# Surrogate-model predictions for possibly hypothetical materials (not first-principles results)

According to ML-r²SCAN+rVV10, amorphous Ni87Si10Ge3 oxide (remark: a learned potential made the glass) has a Young's modulus of 100 GPa.